Estimates for ideal, clean interfaces

Within surrogate r2SCAN+rVV10, monoclinic titanium monoxide (001) deposited on orthorhombic copper cadmium germanium sulfide (010) (remark: this method failed a lab check: work of separation) is found to have a work of separation per unit area of 1.35 J m⁻².

titanium disilicide (001) (Cmcm) deposited on tetragonal tungsten monoboride (001) was studied in surrogate r2SCAN+rVV10, where its work of separation per unit area equals 3.37 J m⁻².

Within surrogate r2SCAN+rVV10, cubic Pd₃Sn(110) deposited on cubic potassium zinc fluoride (100) (remark: this method failed a lab check: work of separation) is found to have a work of separation per unit area of 1.01 J m⁻².

P-62m Pd2Si(10-10) on Im-3m W(110) was studied in surrogate r2SCAN+rVV10, where its work of separation per unit area equals 4.49 J m⁻².

Within surrogate r2SCAN+rVV10, the Zr-ended strontium zirconate (101) (orthorhombic perovskite type)–platinum(111) interface (remark: this method failed a lab check: a work of adhesion's change between two substrates) is found to have an interface separation energy of 1.43 J m⁻².

tetragonal cobalt distannide (101) deposited on hexagonal Ti₃Se₄(101̄0) was studied in surrogate r2SCAN+rVV10, where its work of separation per unit area equals 1.27 J m⁻².

tetragonal copper dialuminide (110) deposited on trigonal platinum ditelluride (0001) was studied in surrogate r2SCAN+rVV10, where its work of separation per unit area equals 0.91 J m⁻².

Within surrogate r2SCAN+rVV10, tetragonal tantalum tetratelluride (110) deposited on cubic rhodium(110) is found to have a work of separation per unit area of 2.47 J m⁻².

Within surrogate r2SCAN+rVV10, hexagonal cadmium(101̄0) deposited on hexagonal aluminum diboride (101̄1) is found to have a work of separation per unit area of 1.31 J m⁻².

cubic MgCu₂(111) deposited on rhombohedral gallium fluoride (0001) was studied in surrogate r2SCAN+rVV10 (remark: this method failed a lab check: work of separation), where its work of separation per unit area equals 3.37 J m⁻².

Within surrogate r2SCAN+rVV10, tetragonal iron platinum (001) deposited on cubic LaRh₂(111) is found to have a work of separation per unit area of 3.05 J m⁻².

Within surrogate r2SCAN+rVV10, P4/mbm Nb3B2(110) on Fm-3m Li2O(111) (remark: this method failed a lab check: work of separation) is found to have a work of separation per unit area of 1.63 J m⁻².

Within surrogate r2SCAN+rVV10, the pentatitanium trisilicide (101̄0) (Mn5Si3 type)–aluminum(111) interface (remark: this method has passed no lab check, and failed one on pairs that react) is found to have an interface separation energy of 2.81 J m⁻².

Within surrogate r2SCAN+rVV10, monoclinic arsenic telluride (100) deposited on tetragonal lanthanum fluorosulfide (001) is found to have a work of separation per unit area of 0.32 J m⁻².

tetragonal protactinium(110) deposited on hexagonal Hf₅Al₃N(0001) was studied in surrogate r2SCAN+rVV10, where its work of separation per unit area equals 4.05 J m⁻².

Within surrogate r2SCAN+rVV10, hexagonal tungsten carbide (112̄0) deposited on tetragonal copper indium sulfide (101) (remark: this method failed a lab check: work of separation) is found to have a work of separation per unit area of 2.33 J m⁻².

Within surrogate r2SCAN+rVV10, tetragonal NbGa₃(112) deposited on hexagonal yttrium disilicide (101̄0) is found to have a work of separation per unit area of 1.88 J m⁻².

monoclinic Nb₆C₅(021) deposited on cubic PrMg(100) was studied in surrogate r2SCAN+rVV10, where its work of separation per unit area equals 3.19 J m⁻².

trigonal MgBe₂N₂(101̄1) deposited on trigonal CaCd₂As₂(101̄1) was studied in surrogate r2SCAN+rVV10, where its work of separation per unit area equals 0.4 J m⁻².

cubic zinc selenide (110) deposited on monoclinic Bi₂In₄S₉(100) was studied in surrogate r2SCAN+rVV10, where its work of separation per unit area equals 0.48 J m⁻².

Within surrogate r2SCAN+rVV10, Fm-3m NdTe(100) on P42/mnm MgH2(100) (remark: this method failed a lab check: work of separation) is found to have a work of separation per unit area of 0.78 J m⁻².

I41/amd NbBO4(110) on Pnma BaCl2(001) was studied in surrogate r2SCAN+rVV10, where its work of separation per unit area equals 0.35 J m⁻².

cubic aluminum(100) deposited on orthorhombic nickel monosilicide (001) was studied in surrogate r2SCAN+rVV10, where its work of separation per unit area equals 2.47 J m⁻².

the Al-ended aluminum diboride (0001) (aluminium diboride type)–lanthanum(111) interface was studied in surrogate r2SCAN+rVV10 (remark: this method has passed no lab check, and failed one on pairs that react), where its interface separation energy equals 2.43 J m⁻².